ML estimates for materials that may not exist (not simulated directly):

A Br interstitial (Br_i) in In3ScSb4 (space group No. 121) was studied in ML-r2SCAN+rVV10, against HSE06's band edges, where its ionisation energy of the defect's deepest level with respect to the closer band edge equals 0.309 eV. Interstitial Mg in ZrO2 (space group Pca21) was studied in ML-r2SCAN, against HSE06's band edges, where its ionisation energy of the defect's deepest level with respect to the closer band edge equals 0.88 eV. A Zn atom occupying a Si lattice site (ZnSi) in Ba5Si2N6 (space group No. 15) was studied in ML-r2SCAN, against HSE06's band edges, where its ionisation energy of the defect's deepest level with respect to the closer band edge equals 0.94 eV. Within ML-r2SCAN, against HSE06's band edges, a F interstitial (F_i) in germanium disulfide (GeS2) (space group No. 122) is found to have an ionisation energy of the defect's deepest level with respect to the closer band edge of 1.31 eV.